Estimates, from a fitted model

Columns: ML-estimated Young's modulus [gigapascals]; ML-estimated formation enthalpy [eV/atom]
Cr0.24Pt0.76 | 254 -0.19
Pd5Zr | 187 -0.55
Nd0.65Ho0.35 | 47.3 -0.06
NbTiSb | 147 -0.49
Pb3Ag5 | 48.9 0.04
LaN5Sn3 | 231 -0.41
Pr0.75Ce0.25 (R-3m) | 39.1 -0.06
cubic CoAs0.06Sb2.94 (Im-3, no. 204) | 149 -0.17
AuMnNd4 | 47.0 -0.30
NbTa5C6 | 510 -0.74
Fe3GaSe | 114 -0.26
CSi2 | 310 -0.13
Zr3SiC2 (P63/mmc) | 297 -1.01
CdSbSO | 51 -0.88
Hf0.85Zr0.15Si | 254 -0.89
Zr0.55V0.45C | 425 -0.78
Tb1.9Dy0.1Zr2O7 | 229 -3.84
ZnB2C2 | 268 -0.04
B1.1Rh0.9Ru0.1 | 314 -0.40
NiB2C2 | 270 -0.03
Nb0.96Co2.04 | 293 -0.18
Rh3Hf2Ti3O2 | 220 -1.61
SrTm2Te2 | 67 -1.40
Tm2Yb2Er2Si6O21 | 191 -3.55
LiC2N3 | 48.0 -0.13
Ti0.76Al0.24N | 449 -1.72
Lu2Ge | 125 -0.84
YbMo2O3(VO4)(V2O7) | 91 -2.44
dysprosium sesquiselenide | 83 -2.10
tetragonal Sn2Gd3 (I4/mcm, no. 140) | 86 -0.82
FeRu2B2 | 341 -0.27
cubic Ta0.6V0.4C (Fm-3m, no. 225) | 498 -0.67